Estimates for ideal, clean interfaces

cubic LaCd(111)/body-centered tetragonal In(101) by ML-r2SCAN+rVV10 -> work of separation 1.79 J/m²
rhombohedral Ti₈C₅(011̄2)/trigonal Ta₂C(101̄0) by ML-r2SCAN+rVV10 -> work of separation 4.42 J/m²
hexagonal WC(112̄0)/rhombohedral ZnPdF₆(0001) by ML-r2SCAN+rVV10 (remark: this method failed a lab check: work of separation) -> work of separation 4.79 J/m²
Fm-3m TaN(100) on P4/mmm NbIr(110) by ML-r2SCAN+rVV10 -> work of separation 3.64 J/m²
Fd-3m MgCu2(110) on Fm-3m Pt(100) by ML-r2SCAN+rVV10 -> work of separation 4.27 J/m²
P63/mmc Ti2AlC(0001) on Pnma Bi2S3(100) by ML-r2SCAN+rVV10 (remark: this method failed a lab check: work of separation) -> work of separation 3.12 J/m²
P63/mmc MnTe(10-10) on Fm-3m BaS(100) by ML-r2SCAN+rVV10 -> work of separation 0.34 J/m²
delafossite PtCoO₂(011̄2)/orthorhombic Ba₂ZnAs₂(110) by ML-r2SCAN+rVV10 (remark: this method failed a lab check: work of separation) -> work of separation 1.14 J/m²
bcc Na(110)/hexagonal CdS(112̄0) by ML-r2SCAN+rVV10 (remark: this method failed a lab check: work of separation) -> work of separation 0.85 J/m²
orthorhombic YGe(111)/cubic KBr(100) by ML-r2SCAN+rVV10 (remark: this method failed a lab check: work of separation) -> work of separation 0.44 J/m²
I41md NbP(103) on P63/mmc Ti2InN(0001) by ML-r2SCAN+rVV10 -> work of separation 4.32 J/m²
cubic LaPb₃(111)/trigonal CaI₂(0001) by ML-r2SCAN+rVV10 (remark: this method failed a lab check: work of separation) -> work of separation 0.2 J/m²
α-V₂C(010)/hexagonal TaB₂(0001) by ML-r2SCAN+rVV10 -> work of separation 5.08 J/m²
fluorite-type HgF₂(111)/monoclinic BiO₂(111) by ML-r2SCAN+rVV10 -> work of separation 1.26 J/m²
CsCl-type LiTl(100)/cubic TaN(100) by ML-r2SCAN+rVV10 -> work of separation 1.17 J/m²
rock-salt ThSe(100)/cubic CoGa(110) by ML-r2SCAN+rVV10 -> work of separation 2.44 J/m²
orthorhombic Pd₃S(110)/cubic Ge(110) by ML-r2SCAN+rVV10 (remark: this method failed a lab check: work of separation) -> work of separation 2.85 J/m²
I4/mmm WSi2(110) on Pnma Ni3B(010) by ML-r2SCAN+rVV10 -> work of separation 4.97 J/m²
hexagonal Nb₃S₄(112̄0)/cubic SrTe(100) by ML-r2SCAN+rVV10 (remark: this method failed a lab check: work of separation) -> work of separation 0.38 J/m²
Fm-3m Ir(110) on Pm-3m TbMg(100) by ML-r2SCAN+rVV10 -> work of separation 5.02 J/m²
Pbcn Mo2C(010) on P-31m CaSb2O6(11-20) by ML-r2SCAN+rVV10 (remark: this method failed a lab check: work of separation) -> work of separation 3.98 J/m²
hexagonal Mo₂GaC(101̄0)/orthorhombic Ba₂ZnBi₂(011) by ML-r2SCAN+rVV10 (remark: this method failed a lab check: work of separation) -> work of separation 1.07 J/m²
Ga(010) on LaPO4(001) (monazite structure) by ML-r2SCAN+rVV10 (remark: this method failed a lab check: a work of adhesion's change between two substrates) -> work of separation 0.6 J/m²
cubic C(100)/cubic AlP(100) by ML-r2SCAN+rVV10 -> work of separation 4.06 J/m²
cubic ZrRh₃(100)/fcc Al(100) by ML-r2SCAN+rVV10 -> work of separation 6.19 J/m²
NiAs-type RhTe(101̄1)/wurtz-stannite Cu₂HgSiSe₄(010) by ML-r2SCAN+rVV10 (remark: this method failed a lab check: work of separation) -> work of separation 0.81 J/m²
hexagonal Mg(101̄0)/hexagonal AlN(0001)A by ML-r2SCAN+rVV10 (remark: this method failed a lab check: work of separation) -> work of separation 2.86 J/m²
Fm-3m AcH2(110) on P6/mmm VB2(10-12) by ML-r2SCAN+rVV10 -> work of separation 1.9 J/m²
Pm-3m TiRe(110) on Pm-3m SmRh(111) by ML-r2SCAN+rVV10 -> work of separation 3.77 J/m²
Fm-3m Co2FeSi(111) on P-3m1 AgScSe2(10-10) by ML-r2SCAN+rVV10 (remark: this method failed a lab check: work of separation) -> work of separation 2.35 J/m²
hexagonal SrAg₅(112̄1)/orthorhombic Si₂N₂O(100) by ML-r2SCAN+rVV10 (remark: this method failed a lab check: work of separation) -> work of separation 2.67 J/m²
NaTl-type LiGa(100)/hexagonal CdSe(101̄0) by ML-r2SCAN+rVV10 (remark: this method failed a lab check: work of separation) -> work of separation 0.89 J/m²